monoclinic Al₄SrTe₇ (C2/c), (110) surface, from the bulk band edges / ML-r2SCAN meta-GGA / ionization potential 5.4 eV
tetragonal AlGaSb₂ (P4̄m2), (110) surface, from the bulk band edges / ML-r2SCAN+rVV10 / ionization potential 4.8 eV
triclinic Ba₂PtS₄O₁₆ (P1̄), (13̄0) surface, from the bulk band edges / ML-r2SCAN+rVV10 / ionization potential 7.3 eV
cubic diindium pentatelluride (In₂Te₅) (P2₁3), (502) surface, from the bulk band edges / ML-r2SCAN+rVV10 / ionization potential 5.4 eV
cubic MgCaSe₂ (Fd3̄m), (311) surface, from the bulk band edges / ML-r2SCAN meta-GGA / ionization potential 5.2 eV
Cs3In2I9 (R-3c), (01-12) surface, from the bulk band edges / ML-HSE06 hybrid DFT / ionization potential 6.5 eV
monoclinic Ba₂MgB₂O₆ (C2/m), (001) surface, from the bulk band edges / ML-r2SCAN meta-GGA / ionization potential 3.9 eV
CsHB2P2O9 (P21/c), (11-3) surface, from the bulk band edges / ML-r2SCAN meta-GGA / ionization potential 8.0 eV
SrZr(VO4)2 (C2/m), (10-1) surface, from the bulk band edges / ML-r2SCAN meta-GGA / ionization potential 8.1 eV
triclinic PbNa₄O₂N₂ (P1̄), (011) surface, from the bulk band edges / ML-r2SCAN meta-GGA / ionization potential 2.9 eV
cubic titanium(IV) oxide (TiO₂) (Fm3̄m), (111) surface, from the bulk band edges / ML-HSE06 hybrid DFT / ionization potential 7.9 eV
hexagonal ZnAgBSe₃ (P6₃/m), (112̄0) surface, from the bulk band edges / ML-HSE06 hybrid DFT / ionization potential 6.0 eV
rhombohedral Co₂Ba₃O₈ (R3̄m), (0001) surface, from the bulk band edges / ML-HSE06 hybrid DFT / ionization potential 4.7 eV
orthorhombic bismuth orthoborate (BiBO₃) (Pcca), (012) surface, from the bulk band edges / ML-HSE06 hybrid DFT / ionization potential 7.1 eV
tetragonal manganese silicon diphosphide (MnSiP₂) (I4̄2d), (101) surface, from the bulk band edges / ML-r2SCAN meta-GGA / ionization potential 5.2 eV
rhombohedral TmAgS₂ (R3c), (112̄0) surface, from the bulk band edges / ML-HSE06 hybrid DFT (remark: 4f levels left out) / ionization potential 6.0 eV
orthorhombic NiSc₂BaO₅ (Immm), (010) surface, from the bulk band edges / ML-HSE06 hybrid DFT / ionization potential 6.3 eV
tetragonal Pt₂Sr₂OSe₂F₂ (I4/mmm), (101) surface, from the bulk band edges / ML-HSE06 hybrid DFT / ionization potential 4.6 eV
monoclinic Ba₂Ta₆O₂₁Se₂ (C2/m), (103) surface, from the bulk band edges / ML-r2SCAN meta-GGA / ionization potential 7.5 eV
CaGeO2(O2) (P2/c), (010) surface, from the bulk band edges / ML-HSE06 hybrid DFT / ionization potential 7.7 eV
RaSrTi2O6 (I4mm), (100) surface, from the bulk band edges / ML-HSE06 hybrid DFT / ionization potential 6.8 eV
ZnNiCr4S8 (F-43m), (210) surface, from the bulk band edges / ML-HSE06 hybrid DFT / ionization potential 6.3 eV
CsAg3Te2 (C2/m), (001) surface, from the bulk band edges / ML-HSE06 hybrid DFT / ionization potential 2.7 eV
tetragonal In₃LiP₂S₂ (P4̄m2), (104) surface, from the bulk band edges / ML-HSE06 hybrid DFT / ionization potential 6.0 eV
monoclinic Sn₄AlGaRb₂ (Cc), (010) surface, from the bulk band edges / ML-r2SCAN meta-GGA / ionization potential 3.3 eV
MnAgAs2HS3 (Immm), (110) surface, from the bulk band edges / ML-r2SCAN meta-GGA / ionization potential 5.0 eV
orthorhombic arsenious sulfide (As₂S₃) (Pbcn), (001) surface, from the bulk band edges / ML-HSE06 hybrid DFT / ionization potential 6.0 eV
ZnBAsO6 (P-31c), (0001) surface, from the bulk band edges / ML-r2SCAN meta-GGA / ionization potential 7.6 eV
monoclinic Cs₂TeSe₄ (C2), (301̄) surface, from the bulk band edges / ML-HSE06 hybrid DFT / ionization potential 4.6 eV
monoclinic In₂KO₂At₇ (C2/c), (010) surface, from the bulk band edges / ML-r2SCAN+U+rVV10 / ionization potential 5.8 eV
MgO (F-43m), (110) surface, from the bulk band edges / ML-r2SCAN meta-GGA / ionization potential 6.1 eV
triclinic C₇H₉Cl₄Be₂NO (P1̄), (100) surface, from the bulk band edges / ML-r2SCAN+rVV10 / ionization potential 6.8 eV